These calculated values have been blurred a little, so none is exact.

When Sc5Pb3 on Cd2SeTe(110) (remark: this method failed its lab check) is treated with approximate r2SCAN with HSE06 band edges, the n-type barrier height is -0.4 eV.
The approximate r2SCAN+rVV10 with HSE06 band edges number for the valence band lineup (bottom layer measured from the top layer) of the HfSeS/MoTe2 vdW heterojunction (remark: this method failed a lab check: barrier for holes) is 0.9 eV.
In the case of N on the O site adjacent to an O vacancy defect in alpha-aluminum(III) oxide (R-3c), the Eb for neutral defects (energy released on pairing) from approximate HSE06 is about 1.86 eV.
At the approximate r²SCAN level, the impurity segregation energy (interface minus bulk Al0.25Ga0.75N) for In in place of Al or Ga at the interface of Al0.25Ga0.75N on GaN(0001) (0.71×10¹⁴ per cm²) is -0.06 eV.
We report the approximate r2SCAN (VASP, relaxed) electron Schottky barrier shift ΔφBn for a-Ti0.50(Si,Ge)0.50/Si0.5Ge0.5 contact sample #6 with Si-site S (plane 1, site #1, neighbors 3 × Ti, 2 × Ge, 1 × Si) as -0.3 eV.
For Be on Ga's site next to a vacancy of Ga in zinc-blende GaAs (F-43m) (remark: Be_Ga–v_Ga can rearrange into a lower defect), we find the approximate HSE06 (−/2−) level relative to the valence band maximum to be 0.33 eV.
The valence band lineup (bottom layer measured from the top layer) for the PbI2/MoTe2 vdW heterojunction (remark: this method failed a lab check: barrier for holes), according to approximate r2SCAN+rVV10 with HSE06 band edges, is about 1.4 eV.
Entry for the Cu(Ir) alloy at 750 K: approximate r²SCAN grain boundary segregation free energy = about -0.33 eV.
The short answer is that the approximate r²SCAN relative energy for N-site substitution in the fourth GaN atomic layer (main interface site = 0) for antimony occupying the nitrogen site at the boundary between the AlN layer and the underlying GaN(0001) (2.85 × 10¹⁴ atoms per square centimeter) is 0.04 eV.
Next is diamond (001) with a Sc2Pt overlayer (remark: this method failed its lab check), where approximate r2SCAN with HSE06 band edges puts the p-type barrier height at 1.47 eV.
Using approximate PBE0, we find that the Eb for (Si_Al-Zn_Al)^{×} from Si_Al^{•} + Zn_Al′ (energy released on pairing) for Si on the Al site adjacent to Zn on the Al site in sapphire (aluminum(III) oxide) is 0.84 eV.
For vacancy-assisted diffusion of substitutional vanadium on Pt sites in fcc platinum (Fm-3m) (remark: In r2SCAN the guest polarises the host, so that the supercell has 14 Bohr magnetons at the lowest form, and 4 at the saddle), we find the approximate r²SCAN Eb (solute–vacancy, positive = attractive) to be about 0.1 eV.
The entry for the interface of AlN on GaN(0001) records the approximate HSE06 valence band lineup (AlN measured from GaN) as -0.54 eV.
If you need the Eb for (N_C-N_C)^{••} from N_C^{•} + N_C^{•} (energy released on pairing) for N on C's site next to N on C's site in 3C-SiC (F-43m), approximate r²SCAN gives about -0.6 eV.
With the approximate r²SCAN functional, the unrelaxed Wad for crystalline Al3W on a HfO2 substrate (remark: a learned potential made the glass) works out to 2.68 J/m^2.
As for WSeTe on Mo0.25W0.75S2 (remark: this method failed a lab check: barrier for holes), the valence band lineup (bottom layer measured from the top layer) with approximate r2SCAN+rVV10 with HSE06 band edges comes out at -1.35 eV.
